Surrogate-model predictions

Crystal & Symmetry & Case & Theory & Remark & Result \\
\hline
ZnTe & F-43m & Co migration by the interstitial mechanism, zinc-blende, charge +1 & ML-estimated r²SCAN & - & migration barrier 0.37 eV \\
tetragonal rutile SnO2 & - & complex of substitutional B on the Sn site and substitutional Li on the Sn site (B_{Sn}–Li_{Sn}) & estimated HSE06 & shallow levels aren't counted & (−/2−) thermodynamic transition level above the valence band edge 1.53 eV \\
Si2N2O & Cmc21, #36 & complex of substitutional Nb on the Si site and a F interstitial defect (Nb_{Si}–F_{i}) & estimated HSE06 & - & pairing energy (EF at the VBM, positive = bound) 0.17 eV \\
cubic Sc2O3 & Ia-3 & F on O's site next to Fe on Sc's site & surrogate HSE06 & - & pairing energy (F_{O}• + Fe_{Sc}• ⇌ (F_{O}-Fe_{Sc})••, positive = bound) -0.13 eV \\
wurtzite BeO & P63mc, #186 & complex of interstitial Be and a Na interstitial defect (Be_{i}–Na_{i}) & surrogate HSE06 & - & pairing energy (Be_{i}′′ + Na_{i}• ⇌ (Be_{i}-Na_{i})′, positive = bound) 3.09 eV \\
zinc-blende SiC & - & complex of substitutional In on the Si site and substitutional Li on the C site (In_{Si}–Li_{C}) & ML-estimated HSE06 & - & pairing energy (In_{Si}′ + Li_{C}× ⇌ (In_{Si}-Li_{C})′, positive = bound) 0.97 eV \\
Cu2O & Pn-3m, #224 & complex of substitutional Li on the Cu site and a vacancy on the Cu sublattice (Li_{Cu}–V_{Cu}) & ML-HSE06 & - & pairing energy (neutral defects, positive = bound) 0.19 eV \\
InGaZnO4 & P2/m & Ge on Zn's site next to Sc on In's site, an ordered alloy & estimated HSE06 & - & pairing energy (EF at the CBM, positive = bound) 0.03 eV \\